W10O3C15 (space group Cm) by ML-hybrid DFT (HSE06) -> energy of formation -0.15 eV/atom
palladium diarsenide (PdAs2) (space group P21/c), As_Pd + Pd_As antisite pair, charge: 0 by ML-DFT (r2SCAN) -> energy to exchange two nearby atoms 2.50 eV
monolayer SnSe on TiN(110) by ML-r2SCAN+rVV10 -> unrelaxed work of separation 3.06 J/m²
Zn4Lu3Ba2Sb3O18 (space group P-1) by ML-DFT (r2SCAN) (remark: without LO-TO splitting) -> top optical phonon 731 cm-1
(102) Sr2Ra2AsPH2 surface (space group P21/m) by ML-r2SCAN+rVV10 -> surface energy 0.61 J/m2
Li7AsO6 (space group C2221) by ML-r2SCANh -> static permittivity 8.7
monolayer MoS2 supported on Bi(0001) by ML-r2SCAN+rVV10 -> unrelaxed work of separation 0.30 J/m²
amorphous Mo82Hf18 by ML-DFT (r2SCAN) (remark: a learned potential made the glass) -> density 10.84 g/cm³
film of P63/mmc Ta2GaC(0001) on R-3c Al2O3(0001) by ML-r2SCAN+rVV10 (remark: this method failed a lab check) -> work of separation 1.79 J/m²
W2BiYO9 (space group C2/c), absolute temperature 300 K by ML-DFT (r2SCAN) -> isotopically pure lattice thermal conductivity 1.43 W/(m K)
AlMgSc2 (space group P21/m) by ML-DFT (r2SCAN) -> bulk modulus 62 GPa
CuPd4 (space group I4/mmm), copper interstitial migration, path: the easiest by ML-r2SCAN on a learned potential's paths -> migration barrier 0.45 eV
AlSb/Hg0.4375Zn0.5Mg0.0625Se on In0.125Al0.875Sb(001) by ML-HSE06 + spin-orbit coupling (remark: this method failed a lab check) -> hole barrier from the first layer into the second 0.53 eV
(301) SnPt8 surface (space group I4/mmm) by ML-DFT (r2SCAN) -> surface energy 1.51 J/m2
Pm-3m MgAg(111)/P63mc AlN(10-10) interface by ML-r2SCAN+rVV10 with HSE06 band edges (remark: this method failed a lab check) -> electron barrier 2.82 eV
Li3BiRu3S9 (space group C2/c), (11-1) surface, from the bulk band edges by ML-DFT (r2SCAN) -> ionization energy 4.90 eV
Pd5Sr6O15 (space group C2), H_i by ML-DD-RSH-CAM (remark: further charges may be stable) -> transition level above valence band (0/-1) 2.62 eV
Hf2PbSrO6 (space group P21/m) by ML-hybrid DFT (HSE06) -> electronic permittivity 4.64
interface of Mg0.9375Cd0.0625S with GaAs, pseudomorphic on GaAs(001) by ML-HSE06 + spin-orbit coupling (remark: this method failed a lab check) -> hole barrier from the first layer into the second -2.34 eV
BaTe4O9 (space group C2/c), N_O, under the most favorable growth conditions for the defect by ML-r2SCAN with HSE06 band edges (remark: further charges may be stable) -> formation energy with Fermi level in mid gap 2.93 eV
Pd2IrLa3 (space group C2/m) by ML-DFT (r2SCAN) -> energy of formation -0.81 eV/atom
Ni6Ge3MoF29 (space group P-3) by ML-r2SCAN+U -> hole mass 28.0 m_e
BaZnSi3 (space group Pnma), (110) surface by ML-DFT (r2SCAN) -> work function 3.36 eV
melt-quenched amorphous SiN:H (49 at.% Si, 25 at.% N and 26 at.% H, 1.855 g/cc) by ML-r2SCAN+rVV10 (remark: a learned potential made the glass) -> formation energy -0.32 eV/atom